formula & space group & functional & low-frequency dielectric constant \\
\hline
hexagonal KCu$_{2}$YB$_{2}$S$_{6}$ & P6$_{3}$/m & ML-HSE06 & 7 \\
Mg3Mn3MoSO12 & R-3 & ML-r2SCAN+U and HSE06 & 15 \\
Er3Be2B3O11 & R-3c & ML-r2SCAN & 11 \\
CdAg2ZnF8 & P-1 & ML-r2SCAN and HSE06 & 7 \\